According to ML-DFT-HSE06, gadolinium oxybromide (Pmmn, #59) has an electronic contribution to the dielectric constant of 3.52.